Surrogate-model predictions

Compound	Space group	Case	Method	Remark	Result
alpha-quartz SiO2	P3221	Nb on Si's site next to interstitial Na	estimated HSE06	-	E_bind (> 0 is attractive) for Nb_Si^{-} + Na_i^{-} ⇌ (Nb_Si-Na_i)^{2-} 0.47 eV
4H-carborundum	-	F–Zn complex (F_i–Zn_C)	surrogate HSE06	-	E_bind (> 0 is attractive) for Zn_C^{+} + F_i^{+} ⇌ (Zn_C-F_i)^{2+} 1.52 eV
θ-aluminum(III) oxide	C2/m	vacancy–Nb complex (VO–NbAl)	ML-estimated HSE06	-	E_bind (> 0 is attractive) for Nb_Al^{2+} + V_O^{2+} ⇌ (Nb_Al-V_O)^{4+} -1.62 eV
m-hafnium(IV) oxide	-	Li–As complex (Li_i–As_O)	ML-predicted HSE06	-	E_bind (> 0 is attractive) for As_O^{+} + Li_i^{+} ⇌ (As_O-Li_i)^{2+} 0.16 eV
bixbyite diindium trioxide	-	Mn–Fe complex (MnIn–FeIn)	surrogate HSE06	shallow levels aren't counted	E_CBM - E(2+/+) 2.23 eV
wurtzite AlN	P63mc	Mn on Al's site next to interstitial vanadium (V, which isn't a vacancy)	ML-HSE06	-	E_bind (> 0 is attractive) for Fermi energy at mid-gap 1.98 eV
TiO2	I41/amd	Co migration by the interstitial mechanism, anatase, charge +2	ML-predicted HSE06	-	migration barrier 0.74 eV
β-gallium sesquioxide	-	He interstitial migration, neutral	ML-predicted r²SCAN	-	migration barrier 0.56 eV
Y2O3	Ia-3	Hf migration by the interstitial mechanism, bixbyite, charge +2	ML-r²SCAN	-	migration barrier 2.15 eV
2H-moly disulfide	-	H–Te complex (H_i–Te_S)	ML-predicted HSE06	-	E_bind (> 0 is attractive) for Te_S^{0} + H_i^{-} ⇌ (Te_S-H_i)^{-} 0.08 eV
monoclinic zirconium(IV) oxide	P2_1/c	C–Ag complex (CO–AgZr)	estimated HSE06	shallow levels aren't counted	E(2-/3-) - E_VBM 3.84 eV
zircon-type hafnium(IV) silicate	-	Mn–vacancy complex (Mn_i–V_Si)	estimated HSE06	-	E_bind (> 0 is attractive) for neutral pair from neutral constituents 7.73 eV
c-boron nitride	-	O–Ca complex (ON–CaB)	ML-HSE06	-	E_bind (> 0 is attractive) for Ca_B^{-} + O_N^{+} ⇌ (Ca_B-O_N)^{0} 2.44 eV
zinc-blende GaAs	F-43m	S on As's site next to interstitial vanadium (V, which isn't a vacancy)	ML-HSE06	shallow levels aren't counted	E_CBM - E(2+/+) 0.63 eV
wurtzite gallium mononitride	P6_3mc	Fe–Li complex (Fe_i–Li_Ga)	ML-HSE06	-	E_bind (> 0 is attractive) for Li_Ga^{0} + Fe_i^{2+} ⇌ (Li_Ga-Fe_i)^{2+} 3.14 eV
diamond-cubic germanium	-	Cu–As complex (Cu_i–As_Ge)	ML-estimated HSE06	-	E_bind (> 0 is attractive) for As_Ge^{+} + Cu_i^{+} ⇌ (As_Ge-Cu_i)^{2+} -0.3 eV